At the ML-r2SCAN+rVV10 with HSE06 band edges level, an AlB2 (0001) (P6/mmm) contact to CdAs2 (100) (I4122) (remark: this method failed a lab check) shows a Schottky barrier Φn of 0.22 eV.
At the ML-r2SCAN meta-GGA level, a solid solution of selenium in nickel at a temperature of 850 K shows a ΔG_seg at grain boundaries of -0.88 eV.
At the ML-r2SCAN meta-GGA level, amorphous La55Sb28Ta17 oxynitride with 34% N (remark: a learned potential made the glass) shows a formation energy per atom (ΔEf) of -2.33 eV/atom.
According to ML-r2SCAN+rVV10, P63/mmc MoSe2(0001) on Fm-3m GeTe(100), fit 2 (remark: this method failed a lab check) has an ideal work of separation of 0.36 J/m².